Estimated by a model fitted to DFT

Formula	Theory	Remark	Result
trigonal HfS₂(0001)/tetragonal Rb₂HgO₂(101)	estimated r²SCAN+rVV10	-	separation work 0.24 J/m^2
orthorhombic NiSi(111)/cubic NaI(110)	estimated r²SCAN+rVV10	this method failed a lab check: work of separation	separation work 0.62 J/m^2
cubic SmRh(110)/hexagonal SrPd₅(0001)	estimated r²SCAN+rVV10	-	separation work 3.58 J/m^2
rhombohedral RbNdSe₂(101̄4)/cubic HfPdSn(110)	estimated r²SCAN+rVV10	-	separation work 1.13 J/m^2
Pm-3m TiIr3(100) on Fm-3m YB12(100)	estimated r²SCAN+rVV10	-	separation work 5.81 J/m^2
SiO₂(101) (P4₁2₁2)/monoclinic Ta₂O₅(100)	estimated r²SCAN+rVV10	-	separation work 2.09 J/m^2
cubic Gd₂Ti₂O₇(100)/cubic CsH(100)	estimated r²SCAN+rVV10	-	separation work 0.67 J/m^2
cubic LiGa(100)/cubic Ac(110)	estimated r²SCAN+rVV10	-	separation work 1.53 J/m^2
Ru(0001)/CaZrO₃(001)	estimated r²SCAN+rVV10	this method failed a lab check: a work of adhesion's change between two substrates	ideal work of separation (W_sep) 1.72 J/m^2
cubic SrMg(110)/tetragonal NdOCl(001)	estimated r²SCAN+rVV10	this method failed a lab check: work of separation	separation work 0.44 J/m^2
orthorhombic Ni₂Si(100)/cubic CoGa(110)	estimated r²SCAN+rVV10	-	separation work 3.38 J/m^2
cubic ScPt₃(100)/tetragonal WSi₂(001)	estimated r²SCAN+rVV10	-	separation work 4.56 J/m^2
tetragonal Pt₂Si(112)/cubic RuAl(111)	estimated r²SCAN+rVV10	-	separation work 4.08 J/m^2
Pmmm KAuO2(001) on F-43m AlP(110)	estimated r²SCAN+rVV10	-	separation work 0.26 J/m^2
Fm-3m InTe(111) on Fd-3m LaNi2(111)	estimated r²SCAN+rVV10	-	separation work 2.05 J/m^2
P4/mmm TiAl(101) on Fm-3m K2SiF6(111)	estimated r²SCAN+rVV10	this method failed a lab check: work of separation	separation work 0.3 J/m^2
Pm-3m TbMg(100) on F-43m ScPdSb(110)	estimated r²SCAN+rVV10	this method failed a lab check: work of separation	separation work 2.37 J/m^2
tetragonal TiAl(110)/tetragonal MnF₂(100)	estimated r²SCAN+rVV10	this method failed a lab check: work of separation	separation work 1.54 J/m^2
hexagonal AlB₂(0001)/hexagonal Ni₃N(0001)	estimated r²SCAN+rVV10	-	separation work 4.69 J/m^2
tetragonal Ba₂CaWO₆(110)/tetragonal PrSF(001)	estimated r²SCAN+rVV10	-	separation work 0.8 J/m^2
HfO₂(010) (Pbca)/tetragonal ZnGa₂S₄(100)	estimated r²SCAN+rVV10	-	separation work 1.15 J/m^2
TiSi₂(010) (Fddd)/hexagonal Ru(0001)	estimated r²SCAN+rVV10	-	separation work 4.6 J/m^2
cubic Rh(111)/cubic NdS(100)	estimated r²SCAN+rVV10	-	separation work 2.8 J/m^2
Ag(111)/TaSi₂(112̄1)	estimated r²SCAN+rVV10	this method has passed no lab check, and failed one on pairs that react	ideal work of separation (W_sep) 2.22 J/m^2